Estimated by a model fitted to DFT

Within ML-estimated r2SCAN+rVV10, trigonal SiO2(01-11) on top of cubic Rb2O(100) is found to have a work of separation of 0.86 J/m². Within ML-estimated r2SCAN+rVV10, orthorhombic ScGe(001) on top of delafossite PtCoO2(0001) is found to have a work of separation of 5.22 J/m². Fm-3m ScS(100) on I-4 Cu2ZnSnS4(100) was studied in ML-estimated r2SCAN+rVV10 (remark: this method failed a lab check: work of separation), where its work of separation equals 1.24 J/m². P63/mmc Mg(10-10) on P4/nmm SnO(001) was studied in ML-estimated r2SCAN+rVV10 (remark: this method failed a lab check: work of separation), where its work of separation equals 0.39 J/m². Within ML-estimated r2SCAN+rVV10, orthorhombic Pd3S(110) on top of α-W(110) is found to have a work of separation of 4.06 J/m². Within ML-estimated r2SCAN+rVV10, hexagonal Sr(0001) on top of orthorhombic Pt3Ge2(001) is found to have a work of separation of 2.29 J/m². Within ML-estimated r2SCAN+rVV10, Fm-3m CoSi2(111) on I-42d CuGaSe2(101) (remark: this method failed a lab check: work of separation) is found to have a work of separation of 1.32 J/m². cubic BaMoO3(100) on top of rhombohedral AgInO2(01-12) was studied in ML-estimated r2SCAN+rVV10 (remark: this method failed a lab check: work of separation), where its work of separation equals 1.44 J/m². I4/mmm Gd2BiO2(001) on I41md TaP(103) was studied in ML-estimated r2SCAN+rVV10, where its work of separation equals 2.58 J/m². Within ML-estimated r2SCAN+rVV10, γ-AgI(110) on top of tetragonal HgCdTe2(100) [zincblende (110)] is found to have a work of separation of 0.56 J/m². Within ML-estimated r2SCAN+rVV10, P63/mmc Re(0001) on P21/c MoO2(010) is found to have a work of separation of 3.33 J/m². Within ML-estimated r2SCAN+rVV10, tetragonal FePd(101) on top of tetragonal AgAlSe2(101) (remark: this method failed a lab check: work of separation) is found to have a work of separation of 1.44 J/m². monoclinic MoO2(100) on top of L12 Ni3Si(110) was studied in ML-estimated r2SCAN+rVV10, where its work of separation equals 2.25 J/m². trirutile Bi2MgO6(110) on top of CaFe2O4-type SrY2O4(001) was studied in ML-estimated r2SCAN+rVV10, where its work of separation equals 1.75 J/m². Within ML-estimated r2SCAN+rVV10, hexagonal LaGa2(0001) on top of tetragonal TiGa3(001) is found to have a work of separation of 2.49 J/m². tetragonal Ta2Ni(211) on top of trigonal Ag2F(01-11) was studied in ML-estimated r2SCAN+rVV10, where its work of separation equals 3.21 J/m². P-6m2 MoC(10-10) on P-3m1 MgBe2N2(10-11) was studied in ML-estimated r2SCAN+rVV10 (remark: this method failed a lab check: work of separation), where its work of separation equals 1.03 J/m². Within ML-estimated r2SCAN+rVV10, Ibam Ti6Ge5(011) on P63/mcm Hf5Al3N(10-11) is found to have a work of separation of 3.82 J/m². hexagonal Cr2AlC(0001) on top of trigonal MgBe2N2(0001) was studied in ML-estimated r2SCAN+rVV10 (remark: this method failed a lab check: work of separation), where its work of separation equals 3.88 J/m². tetragonal CoPt(001) on top of tetragonal Nb4N5(001) was studied in ML-estimated r2SCAN+rVV10, where its work of separation equals 2.94 J/m². Within ML-estimated r2SCAN+rVV10, cubic V3Ge(100) on top of InSe(0001) (P-6m2) (remark: this method failed a lab check: work of separation) is found to have a work of separation of 1.84 J/m². Within ML-estimated r2SCAN+rVV10, orthorhombic ZrSi(010) on top of orthorhombic BaSiN2(010) (remark: this method failed a lab check: work of separation) is found to have a work of separation of 0.61 J/m². Cu(001) on C(111) (diamond structure) was studied in ML-estimated r2SCAN+rVV10 (remark: this method failed its lab check), where its work of separation equals 1.56 J/m². Within ML-estimated r2SCAN+rVV10, orthorhombic Zn2SnO4(001) [spinel (100)] on top of defect chalcopyrite ZnIn2Te4(100) is found to have a work of separation of 0.66 J/m².